compound	symmetry	theory	volume-normalised absorption cross-section of a small spherical particle in water over 400–700 nm [μm²/μm³]
RhZn3Nb12	Pmmm, orthorhombic	ML-r2SCAN meta-GGA	11.1
Al3Zn8Sr3	Immm, orthorhombic	ML-r2SCAN meta-GGA	14.2
Nb2Hf	Fmmm	ML-r2SCAN meta-GGA	15.1
Sc4Co	I41/amd	ML-r2SCAN meta-GGA	16.4